ML-r2SCAN+rVV10 with HSE06 band edges gives the interface between CuPd(110) and In2O3(110) (bixbyite structure) an electron barrier of 0.21 eV.

ML-r2SCAN+rVV10 with HSE06 band edges predicts that the interface between Pb(111) and YF3(111) (β-YF3 type) has an electron barrier of 4.00 eV.

ML-r2SCAN+rVV10 with HSE06 band edges gives the interface between K(110) and LiYF4(101) (scheelite type) an electron barrier of 1.86 eV.

ML-r2SCAN+rVV10 with HSE06 band edges gives the interface between Cr(110) and SiC(110) (zinc blende structure) an electron barrier of 0.51 eV.